## SbCu3O8Se2Br in P21, No. 4
ML-r2SCAN+rVV10 results
shear-wave speed c_s: 2.2 km/s